ML estimates (not first-principles results):

YZn(110) [Pm-3m]/BaB2Se6(001) [Cmce] stack, lattice match 2 by ML-r2SCAN+rVV10 with HSE06 band edges (remark: this method failed a lab check) → hole injection barrier 1.70 eV
Al(111) [Fm-3m]/InVO4(001) [Cmcm] stack by ML-r2SCAN+rVV10 with HSE06 band edges (remark: this method failed a lab check) → hole injection barrier 3.73 eV
ScS(100) [Fm-3m]/BaWO4(001) [I4_1/a] stack by ML-r2SCAN+rVV10 with HSE06 band edges (remark: this method failed a lab check) → hole injection barrier 5.56 eV
MoO2(10-1) [P2_1/c]/Cu3TaS4(110) [P-43m] stack by ML-r2SCAN+rVV10 with HSE06 band edges (remark: this method failed a lab check) → hole injection barrier 0.85 eV
NiB(010) [Cmcm]/ScGaN2(100) [Pmc2_1] [wurtzite (11-20)] stack by ML-r2SCAN+rVV10 with HSE06 band edges (remark: this method failed a lab check) → hole injection barrier 1.72 eV
TaAs2(20-1) [C2/m]/AlSb(110) [F-43m] stack by ML-r2SCAN+rVV10 with HSE06 band edges (remark: this method failed a lab check) → hole injection barrier 0.68 eV
LaMg(110) [Pm-3m]/InGaP2(100) [P-4m2] [zincblende (110)] stack by ML-r2SCAN+rVV10 with HSE06 band edges (remark: this method failed a lab check) → hole injection barrier 1.07 eV
TaSb2(20-1) [C2/m]/ZnS(10-10) [P6_3mc] [4H polytype] stack by ML-r2SCAN+rVV10 with HSE06 band edges (remark: this method failed a lab check) → hole injection barrier 1.51 eV